A fitted model's guesses:

Q: What does ML-r²SCAN+rVV10 with HSE06 band edges give for I4/mcm Mo5Ge3(101) on P-3m1 MgO2H2(0001) (remark: this method failed a lab check)?
A: The n-SBH is 2.95 eV.